Machine-learning estimates for materials that may not exist (not simulated directly)

Crystal	Functional	Remark	Interface separation energy [J/m2]
TaC(100)/CaTi2O4(001) interface, coincidence cell 2	ML-r2SCAN+rVV10	this method failed a lab check	1.82
WS2(0001)/BaAgP(0001) interface	ML-r2SCAN+rVV10	this method failed a lab check	0.59
Pt(110)/TiRu(100) interface	ML-r2SCAN+rVV10	this method failed a lab check	5.80
Sc5Si3(10-10)/Ba2HfS4(110) interface, coincidence cell 2	ML-r2SCAN+rVV10	this method failed a lab check	1.61
Im-3m Cs(110) on P-3m1 Ba5Nb4O15(0001)	ML-r2SCAN+rVV10	this method failed a lab check	0.72
Mo3Si(110)/BeTe(100) interface	ML-r2SCAN+rVV10	this method failed a lab check	2.57
TiH2(101)/TiSb2(112) interface	ML-r2SCAN+rVV10	this method failed a lab check	1.47
Ti3AlN(100)/Nb3Te(100) interface, coincidence cell 3	ML-r2SCAN+rVV10	this method failed a lab check	3.55